Machine-learning estimates for possibly hypothetical materials.

With ML-r2SCAN+rVV10, we obtain for tetragonal CuAlS2(110)/cubic Rb2PtCl6(111), fit 3 (remark: this method failed a lab check) a work of separation of 0.28 J/m^2. With ML-r2SCAN+rVV10, we obtain for fcc Ag(100)/cubic CoAl2O4(100) (remark: this method failed a lab check) a work of separation of 1.13 J/m^2. With ML-r2SCAN+rVV10, we obtain for hexagonal Mg(0001)/rock-salt InTe(111) (remark: this method failed a lab check) a work of separation of 1.01 J/m^2. Calculations on cubic NaF(100)/hexagonal AuSn(10-11) with ML-r2SCAN+rVV10 (remark: this method failed a lab check) yield a work of separation of 0.37 J/m^2. Calculations on fcc Rh(110)/triclinic In4Sn3O12(01-1) with ML-r2SCAN+rVV10 (remark: this method failed a lab check) yield a work of separation of 2.05 J/m^2. With ML-r2SCAN+rVV10, we obtain for bcc V(100)/hexagonal InGaO3(0001) (remark: this method failed a lab check) a work of separation of 3.65 J/m^2. With ML-r2SCAN+rVV10, we obtain for hexagonal Ti5Si3(10-10)/wurtzite-derived Mg2PN3(100) (remark: this method failed a lab check) a work of separation of 2.19 J/m^2. With ML-r2SCAN+rVV10, we obtain for tetragonal SnO(001)/rhombohedral RbLaO2(10-14) (remark: this method failed a lab check) a work of separation of 0.28 J/m^2. With ML-r2SCAN+rVV10, we obtain for cubic TiRu(110)/β-Mo2N(100) (remark: this method failed a lab check) a work of separation of 4.34 J/m^2. With ML-r2SCAN+rVV10, we obtain for P-3m1 La2O3(0001) on R-3 ZnTiO3(10-14) (remark: this method failed a lab check) a work of separation of 1.54 J/m^2. Calculations on tetragonal Ni3P(110)/trigonal Ta2C(01-11), fit 2 with ML-r2SCAN+rVV10 (remark: this method failed a lab check) yield a work of separation of 3.60 J/m^2. With ML-r2SCAN+rVV10, we obtain for hexagonal LaSeF(10-10)/cubic CaS(100) (remark: this method failed a lab check) a work of separation of 0.51 J/m^2. Calculations on bcc Cr(100)/monoclinic TaAs2(100) with ML-r2SCAN+rVV10 (remark: this method failed a lab check) yield a work of separation of 2.87 J/m^2. With ML-r2SCAN+rVV10, we obtain for hexagonal MnSb(10-10)/trigonal Ge2Sb2Te5(0001) (remark: this method failed a lab check) a work of separation of 0.37 J/m^2. Calculations on tetragonal Zr3Si(100)/orthorhombic Pd7Se4(010) with ML-r2SCAN+rVV10 (remark: this method failed a lab check) yield a work of separation of 4.21 J/m^2. Calculations on orthorhombic Co2Si(100)/hexagonal LaCu2(10-11) with ML-r2SCAN+rVV10 (remark: this method failed a lab check) yield a work of separation of 3.65 J/m^2. Calculations on rhombohedral Ba3Nb2O8(01-12)/γ-AgI(110) with ML-r2SCAN+rVV10 (remark: this method failed a lab check) yield a work of separation of 0.50 J/m^2. With ML-r2SCAN+rVV10, we obtain for trigonal SnS2(0001)/monoclinic TiS3(001) (remark: this method failed a lab check) a work of separation of 0.27 J/m^2. With ML-r2SCAN+rVV10, we obtain for monoclinic Ni3Sn4(001)/B2 YAg(110) (remark: this method failed a lab check) a work of separation of 2.34 J/m^2. Calculations on R-3m RbSmS2(10-14) on P4/nmm AgLaOS(001), fit 2 with ML-r2SCAN+rVV10 (remark: this method failed a lab check) yield a work of separation of 1.08 J/m^2. With ML-r2SCAN+rVV10, we obtain for orthorhombic AlGaN2(110) [wurtzite (10-10)]/cubic ZrO2(111) (remark: this method failed a lab check) a work of separation of 1.87 J/m^2. Calculations on cubic RbGeI3(100)/monoclinic Ga2Se3(010) with ML-r2SCAN+rVV10 (remark: this method failed a lab check) yield a work of separation of 0.39 J/m^2. With ML-r2SCAN+rVV10, we obtain for hexagonal LaZn5(10-10)/orthorhombic Cu3Sn(001) (remark: this method failed a lab check) a work of separation of 2.34 J/m^2. With ML-r2SCAN+rVV10, we obtain for Pbam Y4C5(010) on Fm-3m ScN(100) (remark: this method failed a lab check) a work of separation of 1.58 J/m^2. Calculations on tetragonal SrS2(100)/monoclinic HfTe3(001) with ML-r2SCAN+rVV10 (remark: this method failed a lab check) yield a work of separation of 0.40 J/m^2. With ML-r2SCAN+rVV10, we obtain for fcc Au(111)/monoclinic TaTe2(20-1) (remark: this method failed a lab check) a work of separation of 0.86 J/m^2. With ML-r2SCAN+rVV10, we obtain for tetragonal ScPO4(110)/hexagonal CdSe(10-10) (remark: this method failed a lab check) a work of separation of 0.29 J/m^2. With ML-r2SCAN+rVV10, we obtain for C15 YNi2(100)/tetragonal SnO2(100) (remark: this method failed a lab check) a work of separation of 3.90 J/m^2. Calculations on C2/m Sc2Si2O7(110) on P3221 SiO2(10-11), fit 4 with ML-r2SCAN+rVV10 (remark: this method failed a lab check) yield a work of separation of 2.33 J/m^2. Calculations on cubic ScNiBi(110)/cubic Cu3VS4(110) with ML-r2SCAN+rVV10 (remark: this method failed a lab check) yield a work of separation of 1.46 J/m^2. Calculations on fcc Pt(100)/hexagonal NaO(10-10) with ML-r2SCAN+rVV10 (remark: this method failed a lab check) yield a work of separation of 1.76 J/m^2. With ML-r2SCAN+rVV10, we obtain for Fd-3m HfMo2(110) on P42/m PdS(110) (remark: this method failed a lab check) a work of separation of 3.85 J/m^2.